Machine-learning estimates, not calculations

* cubic SrPd2(111)/cubic YB12(111) interface: surrogate r2SCAN+rVV10 work of separation per unit area 3.47 J/m2
* orthorhombic Sc2S3(001)/cubic RbI(110) interface: surrogate r2SCAN+rVV10 work of separation per unit area 0.55 J/m2
* Fm-3m Co(110) on I41/amd CaCrO4(100): surrogate r2SCAN+rVV10 (remark: this method failed a lab check: work of separation) work of separation per unit area 1.77 J/m2
* hexagonal Tc(0001)/orthorhombic TiGe2(111) interface: surrogate r2SCAN+rVV10 work of separation per unit area 3.35 J/m2
* tetragonal Pd4S(100)/tetragonal TiSb2(101) interface: surrogate r2SCAN+rVV10 work of separation per unit area 3.1 J/m2
* cubic BeS(111)A/rhombohedral TlErS2(0001) interface: surrogate r2SCAN+rVV10 work of separation per unit area 0.26 J/m2
* TiO2(110) [P42/mnm]/orthorhombic OsAs2(101) interface: surrogate r2SCAN+rVV10 work of separation per unit area 1.05 J/m2
* cubic LaZn(110)/hexagonal PtSn(10-11) interface: surrogate r2SCAN+rVV10 work of separation per unit area 2.87 J/m2